Estimated by a model fitted to DFT

| crystal | case | method | remark | result |
|---|---|---|---|---|
| ferroelectric orthorhombic HfO2 | Mn substituting for Hf with the Na_Hf substitutional defect as its nearest neighbour | ML-HSE06 | shallow levels aren't counted | transition level above valence band (-3/-4) 2.73 eV |
| corundum (Al2O3) | Li_Al-Li_i complex | surrogate HSE06 | shallow levels aren't counted | transition level above valence band (0/-1) 1.04 eV |